Formula, Space group, System, Functional, Remark, Result
"silicon magnesium strontium oxynitride glass (Mg/(Si+Mg+Sr) = 0.42, Sr/(Si+Mg+Sr) = 0.09, N/(N+O) = 0.3)", -, -, ML-DFT-HSE06, a learned potential made the glass, estimated band gap including tail states 4.14 eV
ScRu/InAlAs2(110) metal-semiconductor junction, -, -, ML-DFT-r2SCAN, -, interfacial energy -0.42 J/m2
Ti2AlC/F-terminated diamond(001) metal-semiconductor junction, -, -, ML-DFT-r2SCAN, -, interfacial energy -3.21 J/m2
In0.1875Ga0.8125As0.625P0.375/ZnSe heterostructure on a (110) Si substrate, -, -, ML-HSE06 with spin–orbit coupling, this method failed a lab check, valence-band offset (first layer minus the second layer) 0.85 eV
Y4AuAsTe2, P2/m, (101) surface, ML-DFT-r2SCAN, -, E_vac − E_F 3.32 eV
(10-11) ZnVAlC surface, P6_3mc, -, ML-DFT-PBEsol, -, E_surf 1.82 J/m2
In2Lu3O6N, P6_3mc, temperature: 300, ML-DFT-r2SCAN, -, "isotropic average of the lattice thermal conductivity tensor at 300 K without isotopic disorder (phonon Boltzmann equation, r2SCAN meta-GGA) 11.3 W/(m·K)"
Zn2GeHfP4, I-4, "pair of Ge_Hf and Hf_Ge antisite defects, charge: 0", ML-DFT-r2SCAN, -, formation energy of a close antisite pair 0.25 eV